Neural-network predictions

ML-r2SCAN run on Ga2In6Sn (#12) finished: atomisation energy per atom = 2.50 eV per atom
ML-r2SCAN run on Mg2Pt4La3 (#12) finished: atomisation energy per atom = 5.28 eV per atom
ML-r2SCAN run on Ta9InSn2 (#123) finished: atomisation energy per atom = 6.75 eV per atom
ML-r2SCAN run on Sc3PtAuIn3 (#174) finished: atomisation energy per atom = 4.37 eV per atom
ML-r2SCAN+rVV10 run on AgCd2AlSe4 (#121) finished: atomisation energy per atom = 3.25 eV per atom
ML-r2SCAN+rVV10 run on Rb3Sr3PaSe8 (#166) finished: atomisation energy per atom = 4.27 eV per atom
ML-r2SCAN run on HfTiCoMoO7 (I-4) finished: atomisation energy per atom = 6.41 eV per atom
ML-r2SCAN+rVV10 run on C6H18N2O6P2 (P-1) finished: atomisation energy per atom = 4.35 eV per atom